Within ML-DFT (r2SCAN), BiRh3Mn2 (R-3m, rhombohedral) is found to have a formation energy of -0.3 eV/atom.
Within an ML model of the study of adsorption in HSE06+D4 (starting from r²SCAN's structures), a (10-1)-oriented surface of Lu3NaSi2O9 (P21/c, monoclinic) is found to have an adsorption energy of H by HSE06+D4 of 1.1 eV.
VCaCsO4 (P21/m, monoclinic) was studied in ML-DD-r²SCANH with spin-orbit coupling, where its estimated band gap equals 7.5 eV.
Within an ML model of a dielectric-dependent hybrid with spin–orbit coupling, the PbSnO3/Sr0.5Pb0.5SnO3 heterojunction, coherently strained to (001)-oriented SrTiO3 (remark: this method failed a lab check) is found to have a hole barrier from the first layer into the second of 0.0 eV.
the AlAs0.5625P0.4375/AlAs0.875Sb0.125 heterojunction, coherently strained to (001)-oriented In0.25Ga0.75As was studied in ML-HSE06 with spin–orbit coupling (remark: this method failed a lab check), where its electron barrier from the first layer into the second equals 0.3 eV.
Within ML-DFT (r2SCAN), RhCr on amorphous ZrO2 (remark: a learned potential made the glass; this method failed a lab check) is found to have an effective work function of 4.3 eV.
A (001)-oriented surface of Li2SbSe (Pmmn, orthorhombic) was studied in ML-DFT (r2SCAN), where its work function equals 4.1 eV.
Ag3VLiO6 (P-3m1, trigonal) was studied in ML-DFT (r2SCAN), where its estimated band gap equals 0.0 eV.